Estimated by a model fitted to DFT

A defect pair of a Fe interstitial defect and a N substitutional on O in monoclinic hafnia was studied in ML-estimated hybrid DFT (HSE06), where its binding energy (positive if they attract) (N_O(-1) + Fe_i(0) → N_O–Fe_i(-1)) equals 0.25 eV.
Within ML-hybrid DFT (HSE06), a defect pair of an In substitutional on Si and a F substitutional on C in 4H-silicon carbide is found to have a binding energy (positive if they attract) (F_C(+1) + In_Si(-1) → F_C–In_Si(0)) of 1.76 eV.
In on Ga's site next to interstitial C in wurtzite GaN [P63mc] was studied in ML-predicted hybrid DFT (HSE06), where its binding energy (positive if they attract) (between neutral defects) equals 0.06 eV.